Surrogate-model predictions

Q: What does estimated HSE give for a nearest-neighbor Fe_W–Hᵢ pair in 2H-WSe₂?
A: The binding energy (positive if they attract) (between neutral defects) is 0.21 eV.

Task: estimate the ML-HSE result for Ga on In's site next to interstitial C in zinc-blende InP (F-43m) (remark: shallow levels aren't counted).
Answer: transition level above valence band (0/-1) 1.32 eV

Q: What does estimated HSE give for a nearest-neighbor Li_Be–Crᵢ pair in wurtzite BeO (remark: shallow levels aren't counted)?
A: The transition level above valence band (+1/0) is 4.72 eV.

Q: What does ML-HSE give for a nearest-neighbor Y_Ge–Mnᵢ pair in rutile GeO₂?
A: The binding energy (positive if they attract) (Y_Ge(0) + Mn_i(+3) → Y_Ge–Mn_i(+3)) is 1.74 eV.

Q: What does ML-predicted HSE give for a nearest-neighbor Cd_Hf–Fᵢ pair in HfZrO₄ (Pc) (long-range-ordered alloy)?
A: The binding energy (positive if they attract) (Fermi level at the host's own trapped hole's level) is 0.74 eV.

Task: estimate the surrogate HSE result for a nearest-neighbor Sc_Si–V_Si pair in α-quartz SiO₂ (P3₂21) (remark: shallow levels aren't counted).
Answer: transition level above valence band (-1/-2) 4.37 eV

Task: estimate the ML-HSE result for N on O's site next to interstitial Mn in α-Al2O3 (R-3c).
Answer: binding energy (positive if they attract) (N_O(+1) + Mn_i(+3) → N_O–Mn_i(+4)) 0.43 eV

Q: What does ML-estimated HSE give for a nearest-neighbor O_P–Si_P pair in cubic GaP?
A: The binding energy (positive if they attract) (O_P(+1) + Si_P(-1) → O_P–Si_P(0)) is 0.54 eV.

Task: estimate the ML-HSE result for a nearest-neighbor Hf_Mo–Cᵢ pair in 2H-MoS₂ (P6₃/mmc).
Answer: binding energy (positive if they attract) (between neutral defects) 2.73 eV

Task: estimate the ML-estimated HSE result for migration of the Zn_C–V_C pair in diamond-cubic C (Fd3̄m) (doubly positive).
Answer: migration barrier 7.46 eV

Q: What does ML-r²SCAN give for N migration by the vacancy mechanism in SiC (P63mc) (4H, on Si's site, paired with a vacancy of Si, charge -1)?
A: The migration barrier is 6.31 eV.

Q: What does ML-HSE give for Si on Ge's site next to Sn on Ge's site in diamond-cubic Ge (Fd-3m)?
A: The binding energy (positive if they attract) (Si_Ge(0) + Sn_Ge(0) → Si_Ge–Sn_Ge(0)) is 0.01 eV.

Task: estimate the ML-predicted HSE result for a nearest-neighbor Se_Si–Liᵢ pair in c-Si.
Answer: binding energy (positive if they attract) (Se_Si(+1) + Li_i(+1) → Se_Si–Li_i(+2)) -0.23 eV

Task: estimate the ML-predicted HSE result for a nearest-neighbor V_O–Cuᵢ pair in monoclinic HfO₂ (P2₁/c).
Answer: binding energy (positive if they attract) (v_O(-2) + Cu_i(-1) → v_O–Cu_i(-3)) 1.47 eV

Q: What does surrogate HSE give for a nearest-neighbor Be_Mg–C_Mg pair in MgO (Fm3̄m) (remark: shallow levels aren't counted)?
A: The transition level above valence band (+2/0) is 3.99 eV.

Task: estimate the estimated HSE result for a nearest-neighbor V_Ti–Niᵢ pair in rutile TiO₂ (P4₂/mnm) (remark: shallow levels aren't counted).
Answer: transition level above valence band (+2/-2) 0.95 eV